SrCaSc₂S₄ (P2/m) by ML-r2SCAN meta-GGA → elastic constant (C13) 53 GPa
Y₂Ag₄GeRu₃Pt₃ (Cmmm) by ML-r2SCAN meta-GGA → elastic constant (C13) 117 GPa
CaPdCu (I41md) by ML-r2SCAN meta-GGA → elastic constant (C13) 59 GPa
Ca3Zn3TeSeO12 (Cc) by ML-r2SCAN+U and HSE06 → elastic constant (C13) 79 GPa
RbPt₄Si₄ (I4/m) by ML-r2SCAN meta-GGA → elastic constant (C13) 81 GPa
CuEuS₂ (R3̄m) by ML-r2SCAN meta-GGA → elastic constant (C13) 39 GPa
Bi₅AsP₄ (I4/m) by ML-r2SCAN meta-GGA → elastic constant (C13) 22 GPa
Tl2MnCrF6 (I4/mmm) by ML-r2SCAN+U → elastic constant (C13) 53 GPa
RbVBiS₃I₄ (Fmm2) by ML-r2SCAN meta-GGA → elastic constant (C13) 9 GPa
Ni4Ga4Pt (I4/mmm) by ML-r2SCAN meta-GGA → elastic constant (C13) 157 GPa
PtAuCa₄ (P4/mmm) by ML-r2SCAN meta-GGA → elastic constant (C13) 32 GPa
BBi₂ (P4/m) by ML-r2SCAN+rVV10 → elastic constant (C13) 17 GPa